Machine-learning estimates, not calculations

ML-predicted r2SCAN+rVV10 predicts that Nb2B3 (010)/FeNi (001) has a work of separation of 4.14 J/m². ML-predicted r2SCAN+rVV10 gives Fm-3m TiC(100) on R-3c LaCuO3(11-20) a work of separation of 2.7 J/m². ML-predicted r2SCAN+rVV10 predicts that Fe (100)/AlInAs2 (100) [zincblende (110)] (remark: this method failed a lab check: work of separation) has a work of separation of 2.53 J/m². ML-predicted r2SCAN+rVV10 gives LaZn5 (0001)/Si2N2O (100) (remark: this method failed a lab check: work of separation) a work of separation of 2.74 J/m². ML-predicted r2SCAN+rVV10 gives Pmn21 AgCd2GaS4(100) on C2/m Ga2O3(100) a work of separation of 0.45 J/m². ML-predicted r2SCAN+rVV10 gives SrSn (010)/Pr2O2S (0001) (remark: this method failed a lab check: work of separation) a work of separation of 0.61 J/m². ML-predicted r2SCAN+rVV10 gives PdCu3 (100)/tetragonal HfO2 (100) (remark: this method failed a lab check: work of separation) a work of separation of 1.46 J/m². ML-predicted r2SCAN+rVV10 gives Li(110) on PtCoO2(11−20) (delafossite structure) (remark: this method has passed no lab check, and failed one on pairs that react) a work of separation of 2.78 J/m².